{"formula": "MgCu3Zn3", "sg": "P63/m", "xc": "ML-r2SCAN meta-GGA", "lowest unscreened intraband plasma energy over electric-field directions [eV]": 6.89}
{"formula": "Pd₃Pt₃SiSb₂", "sg": "P-62m", "xc": "ML-r2SCAN meta-GGA", "lowest unscreened intraband plasma energy over electric-field directions [eV]": 3.85}
{"formula": "Zn5H2Ir4Pd3", "sg": "P4/nmm", "xc": "ML-r2SCAN meta-GGA", "lowest unscreened intraband plasma energy over electric-field directions [eV]": 3.56}
{"formula": "PdNi2Mg", "sg": "P4/mmm", "xc": "ML-r2SCAN meta-GGA", "lowest unscreened intraband plasma energy over electric-field directions [eV]": 5.29}
{"formula": "MgGa5IrPt", "sg": "C2/m", "xc": "ML-r2SCAN meta-GGA", "lowest unscreened intraband plasma energy over electric-field directions [eV]": 3.98}
{"formula": "BaAlZn₈Cd₄Pd₅Au", "sg": "P-3m1", "xc": "ML-r2SCAN meta-GGA", "lowest unscreened intraband plasma energy over electric-field directions [eV]": 3.44}
{"formula": "ZrCrSi", "sg": "Pnma", "xc": "ML-r2SCAN meta-GGA", "lowest unscreened intraband plasma energy over electric-field directions [eV]": 2.06}
{"formula": "TaCrPd", "sg": "P4/nmm", "xc": "ML-r2SCAN meta-GGA", "lowest unscreened intraband plasma energy over electric-field directions [eV]": 2.01}
{"formula": "LaAuIn₂", "sg": "Cmcm", "xc": "ML-r2SCAN meta-GGA", "lowest unscreened intraband plasma energy over electric-field directions [eV]": 3.06}
{"formula": "Hf₃IrGa₃Ge₂", "sg": "P-62m", "xc": "ML-r2SCAN meta-GGA", "lowest unscreened intraband plasma energy over electric-field directions [eV]": 2.82}
{"formula": "BaSr₆Ca₃", "sg": "P-1", "xc": "ML-r2SCAN meta-GGA", "lowest unscreened intraband plasma energy over electric-field directions [eV]": 1.69}
{"formula": "MnCo₂Tc₈Ir₄W", "sg": "Amm2", "xc": "ML-r2SCAN meta-GGA", "lowest unscreened intraband plasma energy over electric-field directions [eV]": 3.03}